A fitted model's guesses for materials that may not exist:

With ML-r²SCAN+rVV10, we obtain for Ga$_{38}$Ge$_{12}$Se$_{50}$ glass (at.%) (remark: a learned potential made the glass) an E$_{form}$ of -0.5 eV/atom.

Calculations on WOCl$_{4}$ (I4, #79) with ML-r²SCAN+U yield an estimated VBM–CBM gap of 2.3 eV.

Calculations on Cu$_{2}$CdGeTe$_{3}$S (Cm, #8) with ML-r²SCANh yield an E$_{f}$ of -0.3 eV/atom.

With ML-r2SCAN, we obtain for RbTaO3 (P-1) (remark: without LO-TO splitting) a top zone-centre optical mode of 869 cm⁻¹.